Estimated by a model fitted to DFT

## film of RuAl(110) (Pm-3m) on Ti5Te4(110) (I4/m)
surrogate r2SCAN+rVV10 results
separation work: 1.98 J m-2